{"formula": "C13H8Br2INO", "sg": "#2", "case": "(110)-oriented surface", "xc": "ML-r2SCAN", "ionization potential [eV]": 5.7}
{"formula": "thallium bismuth fluoride (TlBiF4)", "sg": "#11", "case": "(001)-oriented surface", "xc": "ML-r²SCAN+rVV10", "ionization potential [eV]": 6.4}
{"formula": "As5AuO14", "sg": "#14", "case": "(001)-oriented surface", "xc": "ML-r2SCAN", "ionization potential [eV]": 8.4}
{"formula": "Na2CdO2", "sg": "Pbcn", "case": "(010) surface", "xc": "ML-r²SCAN+rVV10", "ionization potential [eV]": 4.0}
{"formula": "ordered In0.5Ga0.5P", "sg": "#115", "case": "(112)-oriented surface", "xc": "ML-r2SCAN", "ionization potential [eV]": 5.5}
{"formula": "SrCN2 (strontium carbodiimide)", "sg": "#194", "case": "(10-13)-oriented surface", "xc": "ML-r2SCAN", "ionization potential [eV]": 4.3}
{"formula": "ordered Cd0.5Zn0.5S2", "sg": "#14", "case": "(001)-oriented surface", "xc": "ML-r2SCAN", "ionization potential [eV]": 5.4}
{"formula": "MoS3 (molybdenum(VI) sulfide)", "sg": "#176", "case": "(10-10)-oriented surface", "xc": "ML-r²SCAN+U", "ionization potential [eV]": 5.6}
{"formula": "cadmium molybdenum selenide (CdMo3Se4)", "sg": "#2", "case": "(100)-oriented surface", "xc": "ML-r2SCAN", "ionization potential [eV]": 4.9}
{"formula": "AsO5Ta", "sg": "#9", "case": "(010)-oriented surface", "xc": "ML-r2SCAN", "ionization potential [eV]": 8.2}
{"formula": "Ga3VO6", "sg": "Pbca", "case": "(021) surface", "xc": "ML-r²SCAN+U", "ionization potential [eV]": 5.3}
{"formula": "O3PbS2", "sg": "#61", "case": "(010)-oriented surface", "xc": "ML-r2SCAN", "ionization potential [eV]": 6.6}
{"formula": "F4Na2O2W", "sg": "#60", "case": "(001)-oriented surface", "xc": "ML-r2SCAN", "ionization potential [eV]": 7.8}
{"formula": "cesium calcium bromide (CsCa2Br5)", "sg": "#65", "case": "(100)-oriented surface", "xc": "ML-r²SCAN+rVV10", "ionization potential [eV]": 6.7}
{"formula": "potassium lutetium vanadium oxide (K3LuV2O8)", "sg": "#11", "case": "(100)-oriented surface", "xc": "ML-r2SCAN", "ionization potential [eV]": 5.1}
{"formula": "Rb3SbSe3", "sg": "#198", "case": "(100)-oriented surface", "xc": "ML-r2SCAN", "ionization potential [eV]": 4.0}